Task: estimate the ML-r²SCAN result for BiNa(CO3)2 [No. 15].
Answer: electron effective mass 2.06 m₀

Task: estimate the ML-HSE06 + spin-orbit coupling result for the interface of In0.25Al0.75As0.3125Sb0.6875 with Ga0.5Al0.5Sb (substrate: InAs(110)) (remark: this method failed a lab check).
Answer: conduction-band edge of Al0.5Ga0.5Sb above that of In0.25Al0.75As0.3125Sb0.6875 -0.02 eV

Q: What does ML-r²SCAN+rVV10 give for gold(110)/single-layer germanium monosulfide?
A: The unrelaxed W_sep is 1.08 J/m².

Task: estimate the ML-r²SCAN and HSE06 result for Zn4CuAg3F24 [Fm-3m].
Answer: static εr 7.0